Estimated by a model fitted to DFT

- Fm-3m Rh(100) on Fm-3m NaCl(110): estimated r2SCAN+rVV10 (remark: this method failed a lab check: work of separation) W_sep 0.76 J m⁻²
- hexagonal Pt2B (0001)/orthorhombic NiSi (011) junction: estimated r2SCAN+rVV10 W_sep 3.42 J m⁻²
- tetragonal AgGaSe2 (103)/orthorhombic RuAs2 (010) junction: estimated r2SCAN+rVV10 W_sep 0.95 J m⁻²
- cubic RuAl (111)/TiAl3-type NbGa3 (001) junction: estimated r2SCAN+rVV10 W_sep 4.25 J m⁻²
- inverse perovskite Ti3InN (110)/tetragonal ZnF2 (110) junction: estimated r2SCAN+rVV10 (remark: this method failed a lab check: work of separation) W_sep 2.19 J m⁻²
- P4/mmm NbIr(110) on P-1 CaGe2O5(10-1): estimated r2SCAN+rVV10 (remark: this method failed a lab check: work of separation) W_sep 2.59 J m⁻²
- CrB-type TaB (010)/rhombohedral MoS2 (0001) junction: estimated r2SCAN+rVV10 (remark: this method failed a lab check: work of separation) W_sep 1.95 J m⁻²
- cubic NaCl (110)/tetragonal CdGeAs2 (100) junction: estimated r2SCAN+rVV10 W_sep 0.38 J m⁻²
- face-centered cubic Rh (111)/MoSi2-type OsAl2 (110) junction: estimated r2SCAN+rVV10 (remark: this method failed a lab check: work of separation) W_sep 5 J m⁻²
- P63/mmc Hf(0001) on P-3m1 MgAl2C2(0001): estimated r2SCAN+rVV10 (remark: this method failed a lab check: work of separation) W_sep 2.34 J m⁻²
- P63/mmc Mg(0001) on Fm-3m Na2S(110): estimated r2SCAN+rVV10 (remark: this method failed a lab check: work of separation) W_sep 0.53 J m⁻²
- I4/mcm Ta5Ge3(110) on R-3m RbTmO2(10-14): estimated r2SCAN+rVV10 (remark: this method failed a lab check: work of separation) W_sep 1.83 J m⁻²
- body-centered cubic Li (100)/monoclinic ZrS3 (001) junction: estimated r2SCAN+rVV10 (remark: this method failed a lab check: work of separation) W_sep 2.11 J m⁻²
- body-centered cubic Nb (100)/hexagonal BaNiO3 (11-20) junction: estimated r2SCAN+rVV10 (remark: this method failed a lab check: work of separation) W_sep 4.92 J m⁻²
- orthorhombic FeSi2 (110)/wurtzite-stannite Cu2CdSiS4 (010) junction: estimated r2SCAN+rVV10 W_sep 1.23 J m⁻²
- P63/mmc Cr2AlC(0001) on Im-3m Li(111): estimated r2SCAN+rVV10 W_sep 2.36 J m⁻²
- Ce(111) on NbC(001) (rock salt structure): estimated r2SCAN+rVV10 (remark: this method has passed no lab check, and failed one on pairs that react) W_sep 2.5 J m⁻²
- L12 TmIn3 (111)/trigonal NiTe2 (0001) junction: estimated r2SCAN+rVV10 W_sep 1.22 J m⁻²
- FeB-type TiB (101)/body-centered cubic Ta (110) junction: estimated r2SCAN+rVV10 W_sep 4.52 J m⁻²
- zircon-type ZrSiO4 (100)/rhombohedral RbLuS2 (0001) junction: estimated r2SCAN+rVV10 W_sep 0.31 J m⁻²
- NaCl-type InTe (100)/hexagonal LiO (10-12) junction: estimated r2SCAN+rVV10 (remark: this method failed a lab check: work of separation) W_sep 0.89 J m⁻²
- anti-ThCr2Si2-type Gd2BiO2 (001)/zircon-type TaBO4 (110) junction: estimated r2SCAN+rVV10 (remark: this method failed a lab check: work of separation) W_sep 2.42 J m⁻²
- tetragonal AgGaS2 (101)/tetragonal BaHfN2 (001) junction: estimated r2SCAN+rVV10 W_sep 0.73 J m⁻²
- trigonal HfS2 (0001)/rhombohedral Tl2O (0001) junction: estimated r2SCAN+rVV10 W_sep 0.37 J m⁻²
- δ-TaNi3 (010)/tetragonal MnIr (101) junction: estimated r2SCAN+rVV10 W_sep 4.51 J m⁻²
- trigonal Ti3O (0001)/orthorhombic Ni2Si (001) junction: estimated r2SCAN+rVV10 W_sep 4.89 J m⁻²
- hexagonal Ta2AlC (0001)/tetragonal CdZnTe2 (100) [zincblende (110)] junction: estimated r2SCAN+rVV10 (remark: this method failed a lab check: work of separation) W_sep 2.28 J m⁻²
- Re (0001) on top of LaPO4 (001): estimated r2SCAN+rVV10 (remark: this method failed a lab check: a work of adhesion's change between two substrates) W_sep 1.01 J m⁻²
- hexagonal BaAg5 (11-21)/orthorhombic Nb3B4 (001) junction: estimated r2SCAN+rVV10 W_sep 2.47 J m⁻²
- rhombohedral Bi (01-12)/trirutile MgSb2O6 (001) junction: estimated r2SCAN+rVV10 (remark: this method failed a lab check: work of separation) W_sep 1.66 J m⁻²
- FeSi-type PdGa (100)/cubic Ta3Al2C (100) junction: estimated r2SCAN+rVV10 W_sep 3.34 J m⁻²
- B2 TbZn (100)/CsCl-type VTc (110) junction: estimated r2SCAN+rVV10 W_sep 3.62 J m⁻²